A fitted model's guesses (not calculations)

Task: estimate the ML-r²SCAN result for Mg4Ti2Zn3Sn9 (space group P6/mmm).
Answer: interband part of Im ε(ω) at a photon energy of 1.25 eV 41

Q: What does ML-r²SCAN give for HfFeCoGe (space group F-43m)?
A: The interband part of Im ε(ω) at a photon energy of 1.25 eV is 17.

Task: estimate the ML-r²SCAN result for Sr5Mg8In6Rh (space group P4/mmm).
Answer: interband part of Im ε(ω) at a photon energy of 1.25 eV 22

Q: What does ML-r²SCAN give for Pt2Au8Ge (space group P4/mmm)?
A: The interband part of Im ε(ω) at a photon energy of 1.25 eV is 22.

Q: What does ML-r²SCAN give for CaCrGe3 (space group P6_3/mmc)?
A: The interband part of Im ε(ω) at a photon energy of 1.25 eV is 19.

Task: estimate the ML-r²SCAN result for Au4RuBi (space group C2/c).
Answer: interband part of Im ε(ω) at a photon energy of 1.25 eV 38

Task: estimate the ML-r²SCAN result for Mn3Fe2Cu10Au20 (space group Fm-3m).
Answer: interband part of Im ε(ω) at a photon energy of 1.25 eV 21

Task: estimate the ML-r²SCAN result for Ti6Ru6OsAl (space group R-3m).
Answer: interband part of Im ε(ω) at a photon energy of 1.25 eV 16

Q: What does ML-r²SCAN give for TmIn (space group Pm-3m)?
A: The interband part of Im ε(ω) at a photon energy of 1.25 eV is 40.

Q: What does ML-r²SCAN give for RhPt2Zn4 (space group I4/mmm)?
A: The interband part of Im ε(ω) at a photon energy of 1.25 eV is 25.

Task: estimate the ML-r2SCAN+rVV10 result for Rb3Pb4Cl12 (space group P-1).
Answer: interband part of Im ε(ω) at a photon energy of 1.25 eV 0.18

Task: estimate the ML-r²SCAN result for LiLaAl (space group Imma).
Answer: interband part of Im ε(ω) at a photon energy of 1.25 eV 31

Q: What does ML-r²SCAN give for Sr2Pt8Bi (space group C2/m)?
A: The interband part of Im ε(ω) at a photon energy of 1.25 eV is 37.

Task: estimate the ML-r²SCAN result for LaPt2Zn5 (space group Immm).
Answer: interband part of Im ε(ω) at a photon energy of 1.25 eV 35

Task: estimate the ML-r²SCAN result for TiIn18Ir8Pd4 (space group P1).
Answer: interband part of Im ε(ω) at a photon energy of 1.25 eV 27

Task: estimate the ML-r²SCAN result for YMgC2 (space group I4_1/amd).
Answer: interband part of Im ε(ω) at a photon energy of 1.25 eV 15